Estimates, from a fitted model

Columns: ML-estimated hardness [gigapascals]; ML-estimated bulk modulus [gigapascals]; ML-estimated coefficient of thermal conductivity [W/(m K)]; ML-estimated highest zone-center phonon frequency [cm⁻¹]; ML-estimated Debye temperature θ_D [K]
La3Ga5O12 is 10.2 138 4.62 770 450
BaCe<sub>0.3</sub>La<sub>0.7</sub>Sn<sub>2</sub>S<sub>6</sub> is 2.31 50.0 0.59 360 260
Na<sub>9</sub>HoTe<sub>6</sub> is 0.90 23.7 1.14 190 200
InCu<sub>2</sub>Rh<sub>2</sub> is 3.63 163 56 240 310
LaW2 is 5.3 137 14.8 240 210
K<sub>5</sub>RbZrMn<sub>2</sub>Se<sub>7</sub> is 1.12 22.2 0.78 280 180
ordered Ba<sub>0.5</sub>Sr<sub>0.5</sub>Sn<sub>0.25</sub>Ge<sub>0.75</sub> is 2.37 36.6 1.65 200 220
LuN4 is 4.97 78 8.8 2100 320